Values estimated by a neural network.

With ML-DFT-r2SCAN, we obtain for Sr7Ru2Sn2 (Imm2) a degree of spin polarization of the current of -5 %.